Calculated results with some random noise added

Calculations on the calcium–lutetium complex (Ca_Hf–Lu_Hf) in monoclinic hafnium(IV) oxide [P2₁/c, No. 14] with approximate hybrid DFT (HSE06) yield a pairing energy for Fermi energy at the conduction band edge (energy cost of separating the pair) of -0.55 eV.
Calculations on the vacancy–hydrogen complex (V_Ge–Hᵢ) in zinc-blende SiGe (ordered alloy) with approximate hybrid DFT (HSE06) (remark: v_Ge–H_i(-2) can rearrange into a lower defect; v_Ge(-1) can rearrange into a lower defect) yield a pairing energy for V_Ge (q = -1) + Hᵢ (q = -1) → (V_Ge-Hᵢ) (q = -2) (energy cost of separating the pair) of 1.89 eV.
With approximate hybrid DFT (HSE06), we obtain for the calcium–gallium complex (Ca_Ga–Gaᵢ) in monoclinic gallium sesquioxide a trap level E_t − E_v (0/2+) of 4.17 eV.
With approximate hybrid DFT (HSE06), we obtain for Arᵢ diffusion in indium monophosphide (net charge 0) an E_mig for 3D diffusion of 1.4 eV.
With approximate hybrid DFT (HSE06), we obtain for the aluminum–hafnium complex (Al_Y–Hf_Y) in cubic yttrium sesquioxide [Ia3̄, No. 206] a pairing energy for Al_Y (q = +1) + Hf_Y (q = +1) → (Al_Y-Hf_Y) (q = +2) (energy cost of separating the pair) of -0.05 eV.
With approximate hybrid DFT (HSE06), we obtain for W vacancy in 2H-WS2 [P63/mmc] a trap depth E_c − E_t (2-/-) of 0.76 eV.
Calculations on the aluminum–hydrogen complex (Al_Zn–Hᵢ) in cubic zinc monosulfide with approximate hybrid DFT (HSE06) yield a pairing energy for Fermi energy at mid-gap (energy cost of separating the pair) of -0.14 eV.
Calculations on the nitrogen–vacancy complex (N_O–V_O) in zirconium(IV) silicate [I4₁/amd, No. 141] with approximate hybrid DFT (HSE06) (remark: N_O–v_O(+1) has rearranged away from the named sites) yield a trap level E_t − E_v (-/+) of 4.26 eV.